Surrogate-model predictions

Within surrogate HSE06, a complex of As at a Ga site and an extra, interstitial Na atom in zinc-blende GaAs (remark: shallow levels aren't counted) is found to have a +1/-1 thermodynamic level below the CBM of 0.03 eV.